Surrogate-model predictions

{"compound": "hexagonal Nb3Se4 (10-10)/cubic Nb3Pt (100) interface", "method": "ML-r²SCAN+rVV10", "work of separation [J/m²]": 2.15}